Machine-learning estimates, not calculations

Au(111)/YPO₄(100) was studied in surrogate r²SCAN+rVV10 (remark: this method failed a lab check: a work of adhesion's change between two substrates), where its reversible work per unit area to separate the interface into two free surfaces equals 0.62 J/m².